Machine-learning estimates, not calculations

{"compound": "monoclinic HfO2", "system": "first-neighbour pair formed by substitutional K on the Hf site and one Mo atom in place of a host Hf atom", "method": "ML-HSE06", "remark": "shallow levels aren't counted", "E(-1/-2) − E_VBM [eV]": 3.39}